# Estimates from a network trained on simulations for real and hypothetical materials (not simulated directly)

ML-r2SCAN gives HCoS₂ in R3̄m an electron effective mass mn* (density of states) of 2.44 m_e.

ML-r2SCAN predicts that Rb2GeW3O12 in C2 has an electron effective mass mn* (density of states) of 5.9 m_e.

ML-r²SCAN+rVV10 gives Zn₃MnTe₄ in I4̄2m an electron effective mass mn* (density of states) of 1.22 m_e.

ML-r²SCAN+rVV10 predicts that LiAc₂HS₃ in Immm has an electron effective mass mn* (density of states) of 0.63 m_e.

ML-r2SCAN gives Mg₃GaN₃ in P6₃/m an electron effective mass mn* (density of states) of 0.230 m_e.

ML-r²SCAN+U gives Cd₃Sr₂Fe(CO₃)₆ in P1̄ an electron effective mass mn* (density of states) of 1.95 m_e.

ML-r2SCAN gives NaAcBiH in P3m1 an electron effective mass mn* (density of states) of 0.91 m_e.

ML-r2SCAN predicts that Ga₆Si₃S₁₄ in P3 has an electron effective mass mn* (density of states) of 1.08 m_e.

ML-r²SCAN+rVV10 predicts that Sr₄HfSb₄ in P4₂/nmc has an electron effective mass mn* (density of states) of 1.23 m_e.

ML-r2SCAN predicts that Mg2BeO3 in C2/c has an electron effective mass mn* (density of states) of 0.43 m_e.

ML-r²SCAN+rVV10 predicts that SrPb4Se5 in Immm has an electron effective mass mn* (density of states) of 0.43 m_e.

ML-r²SCAN+rVV10 gives NaAgZn2F6 in C2/c an electron effective mass mn* (density of states) of 0.55 m_e.

ML-r2SCAN gives LaHfSbO₆ in R3̄m an electron effective mass mn* (density of states) of 0.70 m_e.

ML-r²SCAN+rVV10 gives C₆H₁₃N₃O₉Se₂ in P6₃/m an electron effective mass mn* (density of states) of 5.8 m_e.

ML-r2SCAN gives BaZrWN₄ in P2₁/m an electron effective mass mn* (density of states) of 2.24 m_e.

ML-r2SCAN predicts that Cu2CoSiTe4 in I-42m has an electron effective mass mn* (density of states) of 2.9 m_e.